Estimates, from a fitted model

# ML-estimated hardness [GPa]; ML-estimated atomic volume Ω [Å³]
C1.2N0.8Mg is 5.4 13.0
Cr2Lu is 5.2 17.0
Ni44Fe6Co32Al18 is 2.57 11.5
Mn17Si31 is 11.3 12.1
GdAu12 (I4/mmm) is 1.79 18.0
MgZr2 is 1.65 23
Mg2Al is 2.09 21
Ta0.04V0.96O (Fm-3m) is 10.6 9.5
CsN1.6W6.4 is 9.3 16.5
Ta2MnPb3O9 is 4.83 13.7
Mn4V9Co6N10 is 9.8 9.9
SrCa3Zn2Sn6 is 2.44 27
SeNi3 is 2.98 12.6
Na2Se5B2 is 1.42 24
Ir2PdP (Cmcm) is 6.9 13.8
RuSi2 is 12.4 13.8
EuSn2 is 1.51 28
ErCl2Cu is 1.94 22
Ta0.98Ge0.02 is 1.96 18.1
Ca0.03Zn0.97O is 4.63 12.2
Si3Mg is 5.4 18.5
EuMn2Pt2 is 4.45 18.9
Co3B4 is 15.9 7.8
Fe3N1.07S0.01 is 8.5 10.3
TiIr0.03Au0.97 is 3.26 16.8
CoCuFeMnNiSi5 is 8.6 12.1
HoO6 is 2.64 14.3
FeCoBPd is 7.2 10.9
BaSmCuSe3 is 2.19 26
Nb0.05Te0.95 is 0.76 33
TlCuInSe3 is 1.27 26
SmN0.9Br0.1 is 9.5 17.1